Surrogate-model predictions

With ML-HSE, we obtain for an O–Al defect pair (O_i–Al_Hf) in baddeleyite-type HfO2 a binding energy (positive if they attract) (Al_Hf(-1) + O_i(+1) → Al_Hf–O_i(0)) of 1.2 eV.